ML estimates for real and hypothetical materials (not simulated directly):

Crystal  Space group  Functional  Remark  Highest-frequency Γ mode without LO–TO splitting [cm-1]
CuPdTeO6  C2/c  ML-r²SCAN  without LO-TO splitting  667
triclinic Cs5MnGeP2S9  P1, triclinic  ML-r2SCAN+rVV10  without LO-TO splitting  579
monoclinic RaPdLi5  C2/c, monoclinic  ML-r²SCAN  without LO-TO splitting  417
Zn2Si2Ag4Te4Se3S  C2/c  ML-r2SCAN+rVV10  without LO-TO splitting  463
tetragonal GaAlP2  P-4m2, tetragonal  ML-r²SCAN  without LO-TO splitting  440
monoclinic yttrium titanium tantalate  P2/m, monoclinic  ML-r2SCANh  without LO-TO splitting  835
Y4Fe2SnBiO14  Imma  ML-r2SCAN+U  without LO-TO splitting  691
monoclinic CdGa4P4S  Cm, monoclinic  ML-r2SCANh  without LO-TO splitting  400
orthorhombic CoBi(SeO3)2Cl  Cmc21, orthorhombic  ML-r²SCAN  without LO-TO splitting  837
monoclinic Ba2LaGaO5  P21/c, monoclinic  ML-PBEsol+U  without LO-TO splitting  682
triclinic Mg2FePO6  P1, triclinic  ML-r2SCAN+U  without LO-TO splitting  878
cubic Ti5Tl24Si5O32  I23, cubic  ML-r²SCAN  without LO-TO splitting  965
trigonal YScTi6Pd12  P-31m, trigonal  ML-r²SCAN  without LO-TO splitting  257
trigonal Ba3TeS2  P-3m1, trigonal  ML-r2SCAN+rVV10  without LO-TO splitting  215
monoclinic Li4Si3H8CN20  P21/c, monoclinic  ML-r2SCAN+rVV10  without LO-TO splitting  3617
Ca2SSe  R-3m  ML-r2SCAN+rVV10  without LO-TO splitting  278
rhombohedral Ta8Ge  R-3, rhombohedral  ML-r²SCAN  without LO-TO splitting  212
Sr2MgBiN  P4/mmm  ML-r2SCAN+rVV10  without LO-TO splitting  369
monoclinic sodium lanthanum titanate  P21/m, monoclinic  ML-r²SCAN  without LO-TO splitting  837
CuNb2F12  P-1  ML-r2SCAN+rVV10  without LO-TO splitting  737
monoclinic TbGd3Te4O14  P21, monoclinic  ML-r²SCAN  without LO-TO splitting  777
monoclinic Ag3TiCl6  P21/c, monoclinic  ML-r2SCAN+U  without LO-TO splitting  313
monoclinic BaAlNbO5  C2/c, monoclinic  ML-r²SCAN  without LO-TO splitting  899
monoclinic Na2CuAlAs2  C2, monoclinic  ML-r²SCAN  without LO-TO splitting  350